- P2/c ScTaO4(110) on P63mc BeO(10-10), fit 3: ML-r2SCAN+rVV10 with HSE06 band edges hole barrier from ScTaO4 into BeO -0.1 eV
- crystalline PtC on amorphous ZrO2 with 7 O/nm² between them: ML-r2SCAN meta-GGA (remark: a learned potential made the glass; this method failed a lab check) Φm,eff 4.8 eV